Br4 H16 I8 Pu1 S4 (space group Cmcm)
functional: ML-r²SCAN+rVV10
me* (DOS): 14 m0

Au2 Cu3 Ni2 Zr1 (space group Pmc2₁)
functional: ML-r2SCAN
C33: 238 GPa